Machine-learning estimates, not calculations

| Crystal | Theory | Remark | Work of separation [J/m²] |
|---|---|---|---|
| Zr₃O(11-23)/DyH₂(111) interface | ML-estimated r2SCAN+rVV10 | - | 2.02 |
| Nb₅Ge₃(110)/V₂GaC(0001) interface | ML-estimated r2SCAN+rVV10 | - | 4.91 |
| Cu₂SiSe₃(010)/ScNiBi(110) interface | ML-estimated r2SCAN+rVV10 | - | 1.41 |
| ScGe₂(021)/Hf₅Ge₃(10-10) interface | ML-estimated r2SCAN+rVV10 | - | 3.26 |
| P63/mmc Nb2AlC(0001) on P63/mmc Hf(10-10) | ML-estimated r2SCAN+rVV10 | - | 4.51 |
| Pd(111)/TaIrTe₄(001) interface | ML-estimated r2SCAN+rVV10 | - | 1.77 |
| P63/mmc Sr(10-10) on Pm-3m VRh3(100) | ML-estimated r2SCAN+rVV10 | - | 2.47 |
| BaF₂(110)/c-BN(110) interface | ML-estimated r2SCAN+rVV10 | - | 0.82 |
| K(110)/Mo₂C(101) | ML-estimated r2SCAN+rVV10 | this method has passed no lab check, and failed one on pairs that react | 1.03 |
| YbIn(111)/Nb(110) interface | ML-estimated r2SCAN+rVV10 | - | 2.58 |
| trigonal GeO₂(10-10)/tetragonal ZrO₂(001) interface | ML-estimated r2SCAN+rVV10 | - | 2.13 |
| Nb(110)/ZnO(11-20) interface | ML-estimated r2SCAN+rVV10 | this method failed a lab check: work of separation | 2.8 |
| CoAl(100)/Bi₂GeO₅(110) interface | ML-estimated r2SCAN+rVV10 | this method failed a lab check: work of separation | 2.84 |
| InP(100)/CaHI(001) interface | ML-estimated r2SCAN+rVV10 | - | 0.3 |
| SrMg(100)/hexagonal Co(0001) interface | ML-estimated r2SCAN+rVV10 | - | 2.47 |
| Fe₃Al₂Si₄(010)/TaO₂(100) interface | ML-estimated r2SCAN+rVV10 | - | 1.55 |
| P63/mmc Cr2AlC(10-10) on I41/amd Sn(100) | ML-estimated r2SCAN+rVV10 | - | 1.49 |
| ZnSe(111)A/ThO₂(111) interface | ML-estimated r2SCAN+rVV10 | - | 0.67 |
| ZnTe(110)/CaCN₂(01-12) interface | ML-estimated r2SCAN+rVV10 | - | 0.33 |
| TaIr₃(110)/AlAs(110) interface | ML-estimated r2SCAN+rVV10 | this method failed a lab check: work of separation | 3.68 |
| F-43m ScPtSb(110) on Fm-3m BaF2(110) | ML-estimated r2SCAN+rVV10 | - | 1.05 |
| Fe(100)/Ta₅B₆(010) interface | ML-estimated r2SCAN+rVV10 | - | 5.34 |
| TaN(10-11) (P-6m2)/ZrTe(10-10) interface | ML-estimated r2SCAN+rVV10 | - | 2.03 |
| Co₂MnSi(111)/PdGe(111) interface | ML-estimated r2SCAN+rVV10 | - | 3.69 |